Surrogate-model predictions

[ML-r²SCAN+rVV10] cubic LaPt2 (100)/cubic ThN (100) interface: W_sep = 2.18 J/m^2
[ML-r²SCAN+rVV10] hexagonal MoSe2 (0001)/cubic GaSb (111)A interface: W_sep = 0.27 J/m^2
[ML-r²SCAN+rVV10] hexagonal NiAs (10-11)/orthorhombic V3B4 (112) interface: W_sep = 3.06 J/m^2
[ML-r²SCAN+rVV10] Fm-3m TaN(100) on I-42d AgAlSe2(101) (remark: this method failed a lab check: work of separation): W_sep = 1.11 J/m^2
[ML-r²SCAN+rVV10] cubic Mo3Ga (100)/cubic Nb3Pt (110) interface: W_sep = 4.93 J/m^2
[ML-r²SCAN+rVV10] monoclinic Co2Al9 (001)/orthorhombic SiSe2 (010) interface (remark: this method failed a lab check: work of separation): W_sep = 0.72 J/m^2
[ML-r²SCAN+rVV10] cubic CsAu (110)/rock-salt NiO (100) interface: W_sep = 0.6 J/m^2
[ML-r²SCAN+rVV10] scheelite CaWO4 (112)/rhombohedral YOF (01-12) interface: W_sep = 1.12 J/m^2
[ML-r²SCAN+rVV10] fcc Cu (111)/CsCl-type PrHg (110) interface: W_sep = 2.4 J/m^2
[ML-r²SCAN+rVV10] Ce (001) deposited on Ta-terminated tungsten carbide-type TaN (0001) (remark: this method has passed no lab check, and failed one on pairs that react): W_sep = 3.5 J/m^2
[ML-r²SCAN+rVV10] tetragonal Ga2AsP (100) [zincblende (110)]/orthorhombic NdGaO3 (100) interface: W_sep = 1.51 J/m^2
[ML-r²SCAN+rVV10] P63/mcm Hf5Ge3(10-11) on Fm-3m Au(110): W_sep = 3.74 J/m^2